orthorhombic In2CSe14N7 (Pna21) | ML-HSE06 hybrid DFT | predicted band gap: 1.72 eV